Estimates for ideal, clean interfaces

formula  method  remark  work of separation W_sep [J/m^2]
hexagonal Zr(0001) deposited on tetragonal Mo5Si3(101)  ML-r²SCAN+rVV10  -  4.29
antifluorite Ir2P(111) deposited on InSe(0001) [P6_3/mmc]  ML-r²SCAN+rVV10  this method failed a lab check: work of separation  1.25
hexagonal WN(10-12) deposited on tetragonal Ti5Si4(100)  ML-r²SCAN+rVV10  -  4.49
trigonal PtS2(0001) deposited on cubic FeSi(100)  ML-r²SCAN+rVV10  -  1.58
cubic ZrN(100) deposited on tetragonal TiSb2(101)  ML-r²SCAN+rVV10  -  1.74
P63/mmc Pt2Si3(0001) on P63/mmc Ta3AlC2(0001)  ML-r²SCAN+rVV10  -  4.12
cubic CdF2(111) deposited on trigonal La2O3(0001)  ML-r²SCAN+rVV10  -  1.58
tetragonal Hf5Te4(110) deposited on rhombohedral NdAlO3(01-12)  ML-r²SCAN+rVV10  this method failed a lab check: work of separation  1.05